Estimated by a model fitted to DFT

{"compound": "Cs2GeF6(110) grown on LiI(110)", "method": "ML-estimated r2SCAN+rVV10", "interfacial work of separation [J/m²]": 0.3}
{"compound": "β-Co(100) grown on Ir3Ge7(100)", "method": "ML-estimated r2SCAN+rVV10", "interfacial work of separation [J/m²]": 3.2}
{"compound": "Al3Sc(111) on KBr(110) (rock salt structure)", "method": "ML-estimated r2SCAN+rVV10", "remark": "this method failed a lab check: a work of adhesion's change between two substrates", "interfacial work of separation [J/m²]": 0.4}
{"compound": "I41md TaP(101) on P-3m1 PtSe2(0001)", "method": "ML-estimated r2SCAN+rVV10", "interfacial work of separation [J/m²]": 1.1}
{"compound": "P6222 NbGe2(0001) on Pm-3m ScAl3(111)", "method": "ML-estimated r2SCAN+rVV10", "interfacial work of separation [J/m²]": 3}
{"compound": "P63mc MgTe(10-10) on P-3m1 HfSe2(0001)", "method": "ML-estimated r2SCAN+rVV10", "interfacial work of separation [J/m²]": 0.2}
{"compound": "Pd2B(010) grown on PdHg(101)", "method": "ML-estimated r2SCAN+rVV10", "interfacial work of separation [J/m²]": 2.7}
{"compound": "ScPd3(110) grown on SmSI(0001)", "method": "ML-estimated r2SCAN+rVV10", "remark": "this method failed a lab check: work of separation", "interfacial work of separation [J/m²]": 0.8}
{"compound": "hexagonal CdSe(10-10) grown on MgAl2C2(10-11)", "method": "ML-estimated r2SCAN+rVV10", "interfacial work of separation [J/m²]": 0.7}
{"compound": "P3121 GaPO4(0001) on R-3 Y6WO12(10-11)", "method": "ML-estimated r2SCAN+rVV10", "interfacial work of separation [J/m²]": 2.7}
{"compound": "CuAl(11-2) grown on ferroelectric orthorhombic HfO2(110)", "method": "ML-estimated r2SCAN+rVV10", "remark": "this method failed a lab check: work of separation", "interfacial work of separation [J/m²]": 1.8}
{"compound": "P63/mmc NiSb(10-10) on P-6m2 WC(11-20)", "method": "ML-estimated r2SCAN+rVV10", "interfacial work of separation [J/m²]": 2.8}
{"compound": "Ni5Ge3(100) grown on Ta5B6(010)", "method": "ML-estimated r2SCAN+rVV10", "interfacial work of separation [J/m²]": 5.2}
{"compound": "PdCoO2(0001) grown on AuSn(0001)", "method": "ML-estimated r2SCAN+rVV10", "interfacial work of separation [J/m²]": 3.4}
{"compound": "AuZn(110) grown on Sc3InN(110)", "method": "ML-estimated r2SCAN+rVV10", "interfacial work of separation [J/m²]": 2.5}
{"compound": "interface between Ni(001) and RhSi(110)", "method": "ML-estimated r2SCAN+rVV10", "remark": "this method has passed no lab check, and failed one on pairs that react", "interfacial work of separation [J/m²]": 4}